{"compound": "PrZn₂S₂(101̄2) surface", "space_group": "P3̄m1", "method": "ML-r²SCAN", "work function [eV]": 3.40}
{"compound": "Co4AlSe8", "space_group": "F-43m", "system": "(210) surface", "method": "an ML model of the study of adsorption in HSE06 (starting from r2SCAN+rVV10's structures)", "energy of oxygen adsorption with the Heyd–Scuseria–Ernzerhof (HSE06) functional [eV]": 1.36}
{"compound": "Ba3PF3", "space_group": "P21/m", "method": "ML-r²SCAN", "bulk modulus K [GPa]": 40.3}
{"compound": "La3Ag3In8", "space_group": "Immm", "method": "ML-r²SCAN", "electrical resistivity at 300 K [μΩ-cm]": 51}
{"compound": "Ba3(VO4)2", "space_group": "R-3m", "system": "(10-17) surface", "method": "ML-r²SCAN", "ionisation energy [eV]": 5.89}
{"compound": "KTl₂BSe₃(013) surface", "space_group": "P2₁/m", "method": "ML-r2SCAN+rVV10", "surface energy per unit area [J m-2]": 0.26}
{"compound": "Cu₅TeS₄", "space_group": "P3m1", "method": "ML-r²SCAN", "remark": "without LO-TO splitting", "highest Γ-point phonon frequency [cm-1]": 359}
{"compound": "Hf4W", "space_group": "I4/m", "system": "(310) surface", "method": "ML-r2SCAN+rVV10", "work function [eV]": 4.28}
{"compound": "TiSnO₄", "space_group": "Cmm2", "method": "ML-r²SCAN", "shear modulus G [GPa]": 104}
{"compound": "YPd₃/ZnTe(001) interface", "method": "ML-r²SCAN", "γ_int [J m-2]": 0.19}
{"compound": "NH₃", "space_group": "P2₁3", "method": "ML-r2SCAN and r2SCAN+rVV10", "total (electronic + ionic) dielectric constant": 3.88}
{"compound": "film of crystalline TiTl on HfO₂, with 7 O/nm² at the interface", "method": "ML-r²SCAN", "remark": "a learned potential made the glass", "unrelaxed W_sep [J m-2]": 3.49}
{"compound": "La₂NHTe", "space_group": "I4̄m2", "method": "ML-r²SCAN", "E_form [eV per atom]": -1.54}
{"compound": "C₉H₁₄F₅RhO", "space_group": "P1̄", "method": "ML-r2SCAN+rVV10", "mh [m_e]": 15.7}
{"compound": "FeSn₂GeS₄", "space_group": "P1", "method": "ML-r²SCAN", "electron band mass [m_e]": 1.03}
{"compound": "film of LaTc on HfO₂", "method": "ML-r²SCAN", "remark": "a learned potential made the glass; this method failed a lab check", "effective work function (EWF) [eV]": 3.30}